Estimated by a model fitted to DFT

Calculations on a Li_i interstitial beside a Li_i interstitial in monoclinic HfO2 [P21/c] with surrogate HSE06 yield a neutral binding energy of 0.76 eV.